LiFeGeO4 (Pc)
functional: ML-r2SCAN+U
effective hole mass: 9.3 mₑ

SrCaU2Sn2O12 (P-1)
functional: ML-r2SCAN
effective hole mass: 3.08 mₑ

PdTl3F7 (R3m)
functional: ML-r2SCAN+U
effective hole mass: 3.07 mₑ

MoZn4CeO5F7 (P21/c)
functional: ML-r2SCAN
effective hole mass: 29.9 mₑ

Co2RbCsCl8 (P-1)
functional: ML-r2SCAN+U+rVV10
effective hole mass: 8.6 mₑ

RbGe2MoF8 (P-1)
functional: ML-r2SCAN+U
effective hole mass: 5.3 mₑ

TiAgKS3 (Pnma)
functional: ML-r2SCAN
effective hole mass: 0.95 mₑ

Li3TaSe2S2 (Fmm2)
functional: ML-r2SCAN+rVV10
effective hole mass: 0.99 mₑ

GdNO5H2 (P21)
functional: ML-r2SCAN
effective hole mass: 12.5 mₑ

Zn2Sr3Na2P4 (P-3m1)
functional: ML-r2SCAN
effective hole mass: 0.44 mₑ

C18H16CdI14O2 (P-1)
functional: ML-r2SCAN+rVV10
effective hole mass: 3.4 mₑ

KCd2Mg2As2P (R-3m)
functional: ML-r2SCAN
effective hole mass: 0.61 mₑ

Y2LiRbO4 (Cmcm)
functional: ML-r2SCAN
effective hole mass: 4.1 mₑ

C11H9CdN7O4 (P-1), carriers: holes
functional: ML-HSE06 with spin-orbit coupling where it matters, averaged at 300 K, over all directions
⟨m_h*⟩ (HSE06): 8.3 mₑ

Hg3SbI2Cl (Pm)
functional: ML-r2SCAN+rVV10
effective hole mass: 0.259 mₑ

Dy2OSe2 (P21/c)
functional: ML-r2SCAN
effective hole mass: 0.79 mₑ

Be2Ta3BaRb3O12 (P-1)
functional: ML-r2SCAN+rVV10
effective hole mass: 7.6 mₑ

KN6HO4Br2·2H2O (P21/c)
functional: ML-r2SCAN+rVV10
effective hole mass: 9.8 mₑ

Hg2SeS (P3121)
functional: ML-r2SCAN+rVV10
effective hole mass: 1.21 mₑ

CsSe3S3 (P-1)
functional: ML-r2SCAN+rVV10
effective hole mass: 1.68 mₑ

CaBiPO4Cl2 (P21)
functional: ML-r2SCAN+rVV10
effective hole mass: 3.3 mₑ

Ba4SeS3 (Cmmm)
functional: ML-r2SCAN+rVV10
effective hole mass: 0.94 mₑ

ZrMn3P2PbO13 (P21/c)
functional: ML-r2SCAN+U
effective hole mass: 7.2 mₑ

SnBeN2 (I-42d)
functional: ML-r2SCAN
effective hole mass: 0.90 mₑ

SmLiTe2 (R-3m)
functional: ML-r2SCAN
effective hole mass: 0.56 mₑ

V3Mg8YbO12 (I4/mmm)
functional: ML-r2SCAN+U
effective hole mass: 6.5 mₑ

Sc2H2BrCl3 (P3m1)
functional: ML-r2SCAN+rVV10
effective hole mass: 1.59 mₑ

CaB2S4 (P-6c2)
functional: ML-r2SCAN+rVV10, averaged at 300 K
direction-averaged hole mass: 1.27 mₑ

LaCo2VO6 (R-3)
functional: ML-r2SCAN+U
effective hole mass: 4.3 mₑ

Ca3GeO (P-3m1)
functional: ML-r2SCAN
effective hole mass: 0.195 mₑ

TiFe3Bi3RaO12 (R32)
functional: ML-r2SCAN+U
effective hole mass: 3.9 mₑ

In4HgCdO8 (R3m)
functional: ML-r2SCAN
effective hole mass: 3.7 mₑ